At the ML-r2SCAN+rVV10 level, Fm-3m Yb(110) on Fm-3m Cs2PtCl6(111) (remark: this method failed a lab check) shows a work per unit area to separate the interface into two free surfaces of 2.22 J/m2.